Surrogate-model predictions

Crystal, Functional, Remark, Work of separation [J/m²]
TiSb2 (101) deposited on PbTe (100), ML-estimated r²SCAN+rVV10, this method failed a lab check: work of separation, 0.8
R-3m TlSbTe2(0001) on I-42d AgGaTe2(101), ML-estimated r²SCAN+rVV10, -, 0.36
Pd (001)/Zr-terminated Zr2SnC (0001), ML-estimated r²SCAN+rVV10, "this method has passed no lab check, and failed one on pairs that react", 5.39
PdGa (100) deposited on Ni2B (110), ML-estimated r²SCAN+rVV10, -, 3.45
Pm-3m YbPd(111) on I4/mmm ZrAl3(001), ML-estimated r²SCAN+rVV10, -, 3.41
Ta2C (0001) deposited on TbMg (111), ML-estimated r²SCAN+rVV10, -, 2.86
PrPt2 (111) deposited on Li2Te (111), ML-estimated r²SCAN+rVV10, this method failed a lab check: work of separation, 1.08
P63/mmc Zn(0001) on I-4 Ni3P(100), ML-estimated r²SCAN+rVV10, -, 2.46
Ba2ZrO4 (001) deposited on Ag2SeO4 (001), ML-estimated r²SCAN+rVV10, -, 0.83
TaSb2 (20-1) deposited on MoSe2 (0001), ML-estimated r²SCAN+rVV10, this method failed a lab check: work of separation, 0.33
Cr(110) on Ta-ended Ta2B(001) (CuAl2 structure), ML-estimated r²SCAN+rVV10, "this method has passed no lab check, and failed one on pairs that react", 4.62
hexagonal Co (10-11) deposited on CaAg (001), ML-estimated r²SCAN+rVV10, -, 2.4
Ga (111) deposited on PdF4 (110), ML-estimated r²SCAN+rVV10, this method failed a lab check: work of separation, 4.22
Fe4N (110) deposited on VIr3 (110), ML-estimated r²SCAN+rVV10, -, 6.35
HfIr3 (100) deposited on MgH2 (110), ML-estimated r²SCAN+rVV10, this method failed a lab check: work of separation, 3.04
InTe (111) deposited on MgPd (111), ML-estimated r²SCAN+rVV10, -, 2.32
cubic C (111) deposited on LaBr3 (10-10), ML-estimated r²SCAN+rVV10, -, 0.4
Al (100) deposited on BaO2 (001), ML-estimated r²SCAN+rVV10, this method failed a lab check: work of separation, 2.53
Pt(111) on CaWO4(112) (scheelite structure), ML-estimated r²SCAN+rVV10, this method failed a lab check: a work of adhesion's change between two substrates, 0.75
P63/mmc Mg(0001) on Pnma Cr3C2(101), ML-estimated r²SCAN+rVV10, -, 2.66
FeSn (20-21) deposited on HfO2 (010) (Pbca), ML-estimated r²SCAN+rVV10, this method failed a lab check: work of separation, 0.98
YB2 (10-11) deposited on Fe2B (101), ML-estimated r²SCAN+rVV10, -, 2.89
La2SiO5 (100) deposited on BeSe (100), ML-estimated r²SCAN+rVV10, -, 1.67
bcc W (110) deposited on Ga2AsP (100) [zincblende (110)], ML-estimated r²SCAN+rVV10, this method failed a lab check: work of separation, 3.02
PdSb2 (100) deposited on Ta2Se (001), ML-estimated r²SCAN+rVV10, -, 0.48
CaTi2O4 (010) deposited on Cu2ZnSiS4 (110), ML-estimated r²SCAN+rVV10, this method failed a lab check: work of separation, 1.31
P3121 IrGe4(10-11) on Pmn21 Cu3AsS4(110), ML-estimated r²SCAN+rVV10, this method failed a lab check: work of separation, 0.98
Fd-3m ZrMo2(100) on P-3m1 CaI2(0001), ML-estimated r²SCAN+rVV10, this method failed a lab check: work of separation, 0.54
RuO2 (100) deposited on Ca4As2O (101), ML-estimated r²SCAN+rVV10, this method failed a lab check: work of separation, 1.84
BaPbO3 (110) deposited on tetragonal HfO2 (101), ML-estimated r²SCAN+rVV10, -, 1.46
Pd4S (100) deposited on trigonal Si3N4 (10-10), ML-estimated r²SCAN+rVV10, this method failed a lab check: work of separation, 2.36
Im-3m Mo(110) on I-42d CuPN2(100), ML-estimated r²SCAN+rVV10, this method failed a lab check: work of separation, 3.46